Properties predicted by machine learning for known or invented materials (not calculations).

When tetragonal BaTe<sub>2</sub>(100) contacted by orthorhombic NiGe(001) is calculated with ML-r²SCAN+rVV10 with HSE06 band edges (remark: this method failed a lab check), the n-type barrier height is 0.95 eV. When I4/mmm In(001) on I-42d AgGaTe2(101) is calculated with ML-r²SCAN+rVV10 with HSE06 band edges (remark: this method failed a lab check), the n-type barrier height is 0.48 eV. When trirutile MgSb<sub>2</sub>O<sub>6</sub>(100) contacted by body-centered tetragonal In(001), lattice match 2 is calculated with ML-r²SCAN+rVV10 with HSE06 band edges (remark: this method failed a lab check), the n-type barrier height is -0.16 eV. We ran ML-r²SCAN+rVV10 with HSE06 band edges on Fm-3m PtSn2(111) on Pna21 ZnCl2(100) (remark: this method failed a lab check) and found that its n-type barrier height is 2.35 eV. We ran ML-r²SCAN+rVV10 with HSE06 band edges on Fm-3m TiC(100) on Pnma CaZrO3(100) (remark: this method failed a lab check) and found that its n-type barrier height is 2.13 eV. We ran ML-r²SCAN+rVV10 with HSE06 band edges on P63/mmc NiSb(10-10) on Pnma Ca2Sn(001) (remark: this method failed a lab check) and found that its n-type barrier height is 0.57 eV. We ran ML-r²SCAN+rVV10 with HSE06 band edges on orthorhombic NdGaO<sub>3</sub>(001) contacted by cubic ScAs(100) (remark: this method failed a lab check; 4f levels left out) and found that its n-type barrier height is 1.91 eV. We ran ML-r²SCAN+rVV10 with HSE06 band edges on rock-salt MgO(100) contacted by hexagonal MgB<sub>2</sub>(10-10) (remark: this method failed a lab check) and found that its n-type barrier height is 2.84 eV. When monoclinic Sc<sub>2</sub>Si<sub>2</sub>O<sub>7</sub>(110) contacted by hexagonal WN(0001) is calculated with ML-r²SCAN+rVV10 with HSE06 band edges (remark: this method failed a lab check), the n-type barrier height is 1.56 eV. We ran ML-r²SCAN+rVV10 with HSE06 band edges on cubic ZnS(110) contacted by fcc Rh(110), lattice match 3 (remark: this method failed a lab check) and found that its n-type barrier height is 1.51 eV. We ran ML-r²SCAN+rVV10 with HSE06 band edges on cubic ScNiSb(110) contacted by fcc Au(110) (remark: this method failed a lab check) and found that its n-type barrier height is 0.33 eV. When Pm-3m YPt3(100) on I4/mcm KN3(001) is calculated with ML-r²SCAN+rVV10 with HSE06 band edges (remark: this method failed a lab check), the n-type barrier height is 3.14 eV.